Values estimated by a neural network for possibly hypothetical materials

ML-r2SCAN run on NbSiN (space group P4/nmm), neutral N vacancy finished: total magnetic moment difference (cell with one vacancy minus perfect cell) = 0.000 μ_B
ML-r2SCAN run on Y4Co4In (space group C2/m) finished: theoretical density = 6.36 g/cm3
ML-GW (G₀W₀@r²SCAN) run on ordered Zr0.75Ti0.25O2 (space group #121) finished: estimated smallest same-k valence-to-conduction gap with SOC = 5.59 eV
ML-r²SCAN+rVV10 run on GeS3 (space group #20) finished: C12 = 5 GPa